Q: What does ML-r2SCAN meta-GGA give for AgSb8Ir7Se8 [P2_1/c]?
A: The electron effective mass is 1.01 m_0.

Task: estimate the ML-r2SCAN+rVV10 result for C20H12N2O2 [P-1].
Answer: electron effective mass 4.0 m_0

Q: What does ML-r2SCAN+rVV10 give for Li4In2Ag3Br7F6 [Cmcm]?
A: The electron effective mass is 0.47 m_0.

Task: estimate the ML-r2SCAN+rVV10 result for C4H12F4S2Zr [Cc].
Answer: electron effective mass 17.7 m_0

Task: estimate the ML-r2SCAN+rVV10 result for NpBr2Cl2 [Cmmm].
Answer: electron effective mass 8.3 m_0

Q: What does ML-r2SCAN meta-GGA give for Ca2AgP2O8 [C2/m]?
A: The electron effective mass is 4.0 m_0.

Q: What does ML-r2SCAN meta-GGA give for Sn3In6Cd2Ca9N14 [Pmn2_1]?
A: The electron effective mass is 0.41 m_0.

Task: estimate the ML-r2SCAN meta-GGA result for InCo3O6 [Cmmm].
Answer: electron effective mass 1.78 m_0

Q: What does ML-r2SCAN meta-GGA give for MoNa3O3F3 [R3]?
A: The electron effective mass is 5.2 m_0.

Task: estimate the ML-r2SCAN+rVV10 result for Mg2Cd2O5H2 [P-3m1].
Answer: electron effective mass 0.35 m_0

Q: What does ML-r2SCAN+rVV10 give for Ag3LuCl6 [P2_12_12_1]?
A: The electron effective mass is 0.43 m_0.

Q: What does ML-r2SCAN+rVV10 give for tellurium(II) oxide [P2_12_12_1]?
A: The electron effective mass is 0.81 m_0.

Task: estimate the ML-r2SCAN+rVV10 result for Hg3H6C5S2O7 [P-3].
Answer: electron effective mass 0.89 m_0

Task: estimate the ML-r2SCAN+rVV10 result for C6H16F6HfN2Te2 [P2_1/c].
Answer: electron effective mass 3.4 m_0

Q: What does ML-r2SCAN+rVV10 give for AgGaTeO [Cc]?
A: The electron effective mass is 0.153 m_0.

Task: estimate the ML-r2SCAN+rVV10 result for MgGe2Br6 [C2/m].
Answer: electron effective mass 0.51 m_0

Task: estimate the ML-r2SCAN meta-GGA result for Ag3SeF [R3].
Answer: electron effective mass 0.268 m_0

Q: What does ML-r2SCAN meta-GGA give for scheelite-type sodium lanthanum double tungstate [I-4]?
A: The electron effective mass is 2.8 m_0.

Task: estimate the ML-r2SCAN meta-GGA result for BaCr2PaO8 [I-4m2].
Answer: electron effective mass 4.0 m_0

Q: What does ML-r2SCAN+rVV10 give for BiYLa6O12 [R-3]?
A: The electron effective mass is 2.17 m_0.

Task: estimate the ML-r2SCAN meta-GGA result for ScMnKTe3 [Cmcm].
Answer: electron effective mass 1.94 m_0

Q: What does ML-r2SCAN+rVV10 give for PdHg2Br2F2 [Cmmm]?
A: The electron effective mass is 0.66 m_0.

Q: What does ML-r2SCAN+rVV10 give for Si8H10N4O4S [P-1]?
A: The electron effective mass is 1.34 m_0.

Task: estimate the ML-r2SCAN+rVV10 result for Mg3Th2Cs4Cl19 [Pna2_1].
Answer: electron effective mass 39 m_0

Q: What does ML-r2SCAN meta-GGA give for In2Be7Se6Cl8 [C2/m]?
A: The electron effective mass is 0.70 m_0.

Q: What does ML-r2SCAN+rVV10 give for C30H48O [P1]?
A: The electron effective mass is 8.6 m_0.

Task: estimate the ML-r2SCAN+rVV10 result for InAg2NaBr6 [R3].
Answer: electron effective mass 0.32 m_0

Q: What does ML-r2SCAN meta-GGA give for SnZrSi2O7 [C2]?
A: The electron effective mass is 2.04 m_0.

Task: estimate the ML-r2SCAN+rVV10 result for Cs7SbTe2 [Immm].
Answer: electron effective mass 0.32 m_0

Q: What does ML-r2SCAN+rVV10 give for Te6O11I2 [Cmcm]?
A: The electron effective mass is 1.11 m_0.

Task: estimate the ML-r2SCAN meta-GGA result for Sc2TlK3O6 [P-1].
Answer: electron effective mass 0.67 m_0

Q: What does ML-r2SCAN meta-GGA give for SnIrSr2O6 [C2/m]?
A: The electron effective mass is 7.2 m_0.